# Output of a DFT surrogate for known or invented materials (not simulated directly)

Na2SiO3 (space group No. 14) was studied in ML-r2SCAN meta-GGA (remark: without LO-TO splitting), where its highest optical phonon frequency at Γ equals 1067 cm⁻¹.

Within ML-r2SCAN+U, MnFe5NiAgO11 (space group No. 1) (at 300 K) is found to have a phonon thermal conductivity of the isotopically pure crystal of 5.0 W/m-K.

The (331) surface of Ti-Y-Al compound Ti6Y7Al16 (space group No. 225) was studied in ML-r2SCAN meta-GGA, where its surface energy per unit area equals 1.55 J/m^2.

Within an ML model of a learned potential, glassy Ga0.13Si0.12As0.07Se0.68 is found to have a density ρ of 3.91 g/cm^3.

the cubic NiSi2 (110)/trigonal CaZn2As2 (10-11) interface was studied in ML-r2SCAN+rVV10 with HSE06 band edges (remark: this method failed a lab check), where its Φ_Bn equals 1.10 eV.

Within ML-r2SCAN+rVV10, Na3CaLaSnPbCl12 (space group No. 1) is found to have an ε_s of 11.6.

Within ML-r2SCAN, quasi-harmonic to first order, the Mg-Cu-Re compound MgCuRe2 (space group No. 194) is found to have a mean linear thermal expansion coefficient at 300 K from r2SCAN of 8.4 ×10⁻⁶ K⁻¹.

Within ML-HSE06 + SOC, In0.875Ga0.125As/In0.0625Al0.625Ga0.3125As0.6875Sb0.3125 on ZnTe(001) (remark: this method failed a lab check) is found to have a band offset CBM(second layer) − CBM(first layer) of 0.99 eV.

Within ML-HSE06 hybrid DFT, BaY2MnO5 (space group P4/mbm) is found to have an ε_inf of 4.23.

Within ML-r2SCAN meta-GGA, SrPb(OH)2Br2 (space group Cm) is found to have a m_e* of 0.64 m_e.

Within ML-r2SCAN meta-GGA, Pd2RhPt (space group P4/mmm) is found to have a formation energy of 0.03 eV per atom.

The (111) surface of zirconium scandium nitride Zr4ScN3 (space group No. 221) was studied in ML-r2SCAN meta-GGA, where its energy of adsorption of CO (r²SCAN meta-GGA) equals -3.55 eV.

Within ML-r2SCAN+U, the manganese cobalt copper oxide Mn3Co6Cu6O20 (space group No. 12) is found to have a predicted VBM–CBM gap of 0.54 eV.

Within ML-r2SCAN meta-GGA, the (001) surface of scandium nickel germanide ScNi4Ge3 (space group No. 140) is found to have a work function φ of 4.05 eV.

Within ML-r2SCAN+rVV10, KIn2Bi3 (space group Cmmm) is found to have a formation energy of -0.13 eV per atom.

TaIr/β-Ga2O3 (010) was studied in ML-r2SCAN meta-GGA, where its interface energy E_int equals 1.28 J/m^2.

The (100) surface of SnAs2 (space group Pna21) was studied in ML-r2SCAN meta-GGA, where its ionization potential equals 5.04 eV.

Within ML-r2SCAN+rVV10 with HSE06 band edges, the ML GaTe/ZrTe2 interface (remark: this method failed a lab check) is found to have a Φ_Bn of 1.38 eV.

Within ML-r2SCAN meta-GGA, the Ir-Cu-Sn compound Ir2CuSn4 (space group No. 166) is found to have a predicted VBM–CBM gap of 0.00 eV.

glassy Zr0.41Hf0.25Ta0.2Al0.14O2.03 was studied in ML-r2SCAN meta-GGA (remark: a learned potential made the glass), where its ε(0) equals 19.5.

the barium nickel copper phosphide Ba2NiCuP2 (space group No. 36) was studied in ML-r2SCAN meta-GGA, where its predicted VBM–CBM gap equals 0.00 eV.

PrMnB4 (space group Pbam) was studied in ML-r2SCAN meta-GGA, where its modulus of elasticity in shear equals 164 GPa.

Gd(SO4)H (space group No. 14) was studied in ML-r2SCAN meta-GGA, where its hole effective mass m_p* equals 5.4 m_e.

The (0001) surface of Sm6WO12 (space group R-3) was studied in ML-r2SCAN meta-GGA (remark: 4f levels left out), where its ionization potential equals 5.97 eV.